Machine-learning estimates for known or invented materials (not first-principles results):

orthorhombic CaLaPdSi2 in Pbca, No. 61 | ML-r2SCAN meta-GGA | dielectric loss factor ε″ at 633 nm wavelength 14.0
orthorhombic Ca7ScCo21Ag3Pt16 in Cmmm, No. 65 | ML-r2SCAN meta-GGA | dielectric loss factor ε″ at 633 nm wavelength 21.5
orthorhombic TaZr12Au3 in Pmmm, No. 47 | ML-r2SCAN meta-GGA | dielectric loss factor ε″ at 633 nm wavelength 25.7
VMoRh6 in P-6m2 | ML-r2SCAN meta-GGA | dielectric loss factor ε″ at 633 nm wavelength 53.0
NaHf5FeAs4 in I4/mmm | ML-r2SCAN+rVV10 | dielectric loss factor ε″ at 633 nm wavelength 13.6
rhombohedral BiCu in R-3m, No. 166 | ML-r2SCAN+rVV10 | dielectric loss factor ε″ at 633 nm wavelength 16.2
monoclinic Ca2Mn2Sb in C2/c, No. 15 | ML-r2SCAN meta-GGA | dielectric loss factor ε″ at 633 nm wavelength 12.9
Sn3BiAu4 in P4/mmm | ML-r2SCAN meta-GGA | dielectric loss factor ε″ at 633 nm wavelength 21.5
trigonal Li3HoSb2 in P-3m1, No. 164 | ML-r2SCAN meta-GGA | dielectric loss factor ε″ at 633 nm wavelength 13.1
tetragonal BaCo2N2 in I4/mmm, No. 139 | ML-r2SCAN meta-GGA | dielectric loss factor ε″ at 633 nm wavelength 12.8
tetragonal Sr3La2Hf4Ga18Cu4Rh3 in I4/mmm, No. 139 | ML-r2SCAN meta-GGA | dielectric loss factor ε″ at 633 nm wavelength 23.8
monoclinic Y8IrZn2 in C2/m, No. 12 | ML-r2SCAN meta-GGA | dielectric loss factor ε″ at 633 nm wavelength 18.5